These calculated values have been blurred a little, so none is exact

Crystal & Symmetry & System & Method & Remark & Result \\
\hline
wurtzite GaN & - & Ge_Ga-V_N pair & approximate HSE06 & - & transition level above valence band (+1/0) 2.55 eV \\
rock-salt MgO & - & substitutional N on the O site as a nearest neighbour of an empty Mg lattice site & approximate HSE06 & N_O–v_Mg(+3) can rearrange into a lower defect; N_O–v_Mg can rearrange into a lower defect & transition level above valence band (+3/+1) 1.15 eV \\
tungstenite (WS2) & P63/mmc & substitutional carbon on the sulfur sublattice & approximate HSE06 & - & ε(-1/-2) referenced to the valence band edge 1.15 eV \\
rutile TiO2 & P42/mnm & Mg on Ti's site next to a vacancy of O & approximate HSE06 & sensitive to the host's soft mode & 0/-1 charge-state transition energy above the VBM 3.04 eV \\
wurtzite AlN & P63mc & Ga occupying one Al site as a nearest neighbour of Li occupying one Al site & approximate HSE06 & - & thermodynamic +1/0 level above the valence band 0.25 eV \\
α-quartz SiO2 & - & nearest-neighbor pair of Mg at a Si site and substitutional B on the Si sublattice & approximate HSE06 & the host may rearrange around B_Si–Mg_Si(+2) & transition level above valence band (+2/0) 0.78 eV \\
HfZrO4 & Pc & 1NN complex of Ta substituting for Hf with the O_i defect, an ordered alloy & approximate HSE06 & the host may rearrange around Ta_Hf–O_i(+3) & ε(+3/+1) referenced to the valence band edge 1.46 eV \\
monoclinic HfO2 & - & Sc_Hf-F_i pair & approximate HSE06 & the host may rearrange around Sc_Hf–F_i(-1); Sc_Hf–F_i can rearrange into a lower defect & thermodynamic charge transition level (-1/-2) from the valence band 1.6 eV \\
wurtzite ZnO & P63mc & Mg_Zn substitution next to a Na_Zn substitution & approximate HSE06 & a level of Mg_Zn–Na_Zn(0) may be missing & 0/-1 charge-state transition energy above the VBM 0.37 eV \\
zinc-blende GaAs & F-43m & single Zn atom replacing Ga paired with substitutional Ga on the As site at nearest-neighbour distance & approximate HSE06 & - & +1/0 ionization level above the VBM 0.62 eV \\
silicon & - & In on Si's site next to interstitial Cu & approximate HSE06 & at or just beyond a band edge in HSE06 & ε(+1/0) above the valence band maximum -0.4 eV \\
zinc-blende SiGe & - & nearest-neighbor pair of P replacing a Si atom and C on the Si site, an ordered alloy & approximate HSE06 & C_Si–P_Si(+1) can rearrange into a lower defect; C_Si–P_Si(0) can rearrange into a lower defect; at or just beyond a band edge in HSE06 & +1/0 level, VBM-referenced 1.17 eV \\
β-Ga2O3 & - & Mg atom occupying a Ga site paired with a Ga vacancy & approximate HSE06 & Mg_Ga–v_Ga(-3) may not be converged; Mg_Ga–v_Ga(-4) may not be converged; Mg_Ga–v_Ga can rearrange into a lower defect & thermodynamic -3/-4 level above the valence band 2.55 eV \\
monoclinic ZrO2 & - & Mg_Zr-Nb_Zr pair & approximate HSE06 & - & -1/-2 level, VBM-referenced 4.46 eV \\
HfSiO4 & I41/amd & interstitial H as a nearest neighbour of a single Hf vacancy & approximate HSE06 & - & ε(-1/-3) above the valence band maximum 2.57 eV \\
bulk hexagonal BN & - & complex of a C_B substitution and a magnesium atom occupying a boron site & approximate HSE06 & C_B–Mg_B(-2) has rearranged away from the named sites & 0/-2 ionization level above the VBM 4.8 eV \\
alpha-quartz GeO2 & P3121 & V_O-V_O complex & approximate HSE06 & - & energy of the 0/-1 transition above the valence band top 5.9 eV \\
cubic Y2O3 & Ia-3 & vacancy of O next to interstitial H & approximate HSE06 & - & -1/-2 charge-state transition energy above the VBM 5.35 eV \\
zinc-blende AlAs & - & Be on Al's site next to a vacancy of Al & approximate HSE06 & the host may rearrange around Be_Al–v_Al(0); Be_Al–v_Al can rearrange into a lower defect & 0/-2 ionization level above the VBM 1.32 eV \\
hexagonal La2O3 & - & one O atom in an interstitial position as a nearest neighbour of Zr occupying one La site & approximate HSE06 & - & thermodynamic charge transition level (+1/-1) from the valence band 2.21 eV \\
sphalerite ZnTe & - & Al-on-Zn substitution directly beside Cl substituting for Te & approximate HSE06 & the host may rearrange around Al_Zn–Cl_Te(0); Al_Zn–Cl_Te(-2) can rearrange into a lower defect; the host may rearrange around Al_Zn–Cl_Te(-2); Al_Zn–Cl_Te can rearrange into a lower defect & ε(0/-2) referenced to the valence band edge 1.56 eV \\
4H-SiC & - & one O atom in an interstitial position immediately neighbouring the H_i defect & approximate HSE06 & at or just beyond a band edge in HSE06 & transition level above valence band (-1/-3) 3.23 eV \\
bixbyite In2O3 & - & W at an In site & approximate HSE06 & at or just beyond a band edge in HSE06 & energy of the +3/+2 transition above the valence band top 2.86 eV \\
bulk 2H-MoS2 & - & N on the S site paired with Ti replacing a Mo atom & approximate HSE06 & N_S–Ti_Mo(-3) may not be converged; at or just beyond a band edge in HSE06 & transition level above valence band (-2/-3) 1.08 eV \\